# Output of a DFT surrogate for materials that may not exist (not simulated directly)

RuZr9Mg4N9 (P-62m) | ML-DFT (r2SCAN) | room-temperature resistivity 71 μΩ·cm
Mn7Ir (P4/mmm) | ML-DFT-PBEsol | room-temperature resistivity 43.0 μΩ·cm
Ti6TaHf2N9 (P-3m1) | ML-DFT (r2SCAN) | room-temperature resistivity 30.4 μΩ·cm
Ca5Si3Ge5 (I41) | ML-DFT (r2SCAN) | room-temperature resistivity 101 μΩ·cm
SnPa3GeSe3 (Cmmm) | ML-PBEsol + spin-orbit coupling | room-temperature resistivity 64 μΩ·cm
AlMnSi2 (Cmmm) | ML-DFT (r2SCAN) | room-temperature resistivity 31.5 μΩ·cm
NbScSe2 (P-6m2) | ML-DFT (r2SCAN) | room-temperature resistivity 64 μΩ·cm
Ag2Gd (Fd-3m) | ML-DFT-PBEsol | room-temperature resistivity 32.4 μΩ·cm
Hf2Ba (Fd-3m) | ML-DFT (r2SCAN) | room-temperature resistivity 94 μΩ·cm
Si4B3C5 (R-3m) | ML-DFT (r2SCAN) | room-temperature resistivity 12.4 μΩ·cm
TaMgHf2N3 (P-3m1) | ML-DFT (r2SCAN) | room-temperature resistivity 40.4 μΩ·cm
Mn7Cs3C21 (P3m1) | ML-DFT-PBEsol | room-temperature resistivity 62 μΩ·cm
Au7Ag6 (R-3m) | ML-DFT (r2SCAN) | room-temperature resistivity 6.0 μΩ·cm
CdCu2P2 (I4/mmm) | ML-DFT-PBEsol | room-temperature resistivity 20.9 μΩ·cm
In3AsS2 (Immm) | ML-DFT (r2SCAN) | room-temperature resistivity 23.7 μΩ·cm
Os2ZrSi2 (I4/mmm) | ML-DFT (r2SCAN) | room-temperature resistivity 18.7 μΩ·cm
BaPdRu (F-43m) | ML-DFT (r2SCAN) | room-temperature resistivity 53 μΩ·cm
MoZr3N5 (P2/m) | ML-DFT (r2SCAN) | room-temperature resistivity 98 μΩ·cm
Zr4CaO4 (P2/m) | ML-DFT (r2SCAN) | room-temperature resistivity 65 μΩ·cm
Sn3Mg5N (P63/mcm) | ML-DFT (r2SCAN) | room-temperature resistivity 43.2 μΩ·cm
V4AlB6 (Cmmm) | ML-DFT (r2SCAN) | room-temperature resistivity 21.1 μΩ·cm
BaBe2Si2 (P4/mmm) | ML-DFT (r2SCAN) | room-temperature resistivity 34.2 μΩ·cm
CoFe2Lu3Ge3 (Pnma) | ML-DFT (r2SCAN) | room-temperature resistivity 107 μΩ·cm
InNiLa (C2) | ML-DFT-PBEsol | room-temperature resistivity 123 μΩ·cm
Lu5CN4 (R-3m) | ML-DFT (r2SCAN) | room-temperature resistivity 36.0 μΩ·cm
Cu4Y3Ge4 (Immm) | ML-DFT (r2SCAN) | room-temperature resistivity 20.7 μΩ·cm
Sc3Sm2Li2 (Cmcm) | ML-DFT (r2SCAN) | room-temperature resistivity 151 μΩ·cm
MoZr3N4 (Pm-3m) | ML-DFT-PBEsol | room-temperature resistivity 25.0 μΩ·cm
Co3Fe8P5 (Pm-3m) | ML-DFT-PBEsol | room-temperature resistivity 69 μΩ·cm
YZr3Sc5O6 (C2/m) | ML-DFT-PBEsol | room-temperature resistivity 69 μΩ·cm
CoCu7Ge2 (P4mm) | ML-DFT (r2SCAN) | room-temperature resistivity 11.6 μΩ·cm
CsCl-type AlY | ML-DFT (r2SCAN) | room-temperature resistivity 21.2 μΩ·cm